Surrogate-model predictions

With estimated HSE06, we obtain for a F_i interstitial beside Ga at a Ge site in rutile GeO2 a binding energy of the -1 complex of 0.24 eV.

With estimated HSE06, we obtain for In at a Zn site next to a Fe interstitial in zinc-blende ZnSe a binding energy of the +1 complex of 0.09 eV.

With estimated HSE06, we obtain for P on the Si sublattice directly beside In occupying one Si site in 4H-SiC a binding energy at E_F = mid-gap of 0.51 eV.

Calculations on a complex of Li replacing a Zr atom and Sc replacing a Zr atom in monoclinic ZrO2 with ML-predicted HSE06 yield a binding energy for Li_Zr(-1) + Sc_Zr(-1) → Li_Zr–Sc_Zr(-2) of 0.16 eV.

With ML-predicted HSE06, we obtain for substitutional Lu on the Si site with substitutional Bi on the Si site as its nearest neighbour in c-Si a defect-pair binding energy for Bi_Si(+1) + Lu_Si(0) → Bi_Si–Lu_Si(+1) of 0.42 eV.

Calculations on the nearest-neighbour pair of one Ga atom in place of a host Y atom and the Sn_Y substitutional defect in C-type Y2O3 with estimated HSE06 yield a binding energy of the neutral pair of 0.37 eV.

Calculations on the Mo_Hf-Zr_Hf pair in monoclinic HfO2 with estimated HSE06 yield a fixed-charge binding energy (q = +2) of -0.01 eV.

Calculations on the nearest-neighbour configuration of Mo on the Al sublattice and Mn substituting for Al in wurtzite AlN [P63mc] with ML-estimated HSE06 yield an association energy for Mn_Al(0) + Mo_Al(+2) → Mn_Al–Mo_Al(+2) of 0.52 eV.

With ML-HSE06, we obtain for a nearest-neighbor pair of a Zr atom occupying a Ga site and Ag in place of one Ga atom in beta-Ga2O3 a binding energy at E_F = the conduction band's bottom of 0.98 eV.

Calculations on Fe on Ga's site next to Mo on Ga's site in wurtzite GaN [P63mc] with ML-predicted HSE06 yield a binding energy evaluated at mid-gap of 0.18 eV.

With ML-HSE06, we obtain for a Ga atom occupying a W site paired with La at a W site in bulk 2H-WSe2 a binding energy (positive if they attract) (Ga_W(-1) + La_W(-1) → Ga_W–La_W(-2)) of 0.56 eV.

With ML-predicted HSE06, we obtain for Cd on the Al sublattice next to H at an interstitial site in α-Al2O3 a binding energy with pair and constituents neutral of 5.89 eV.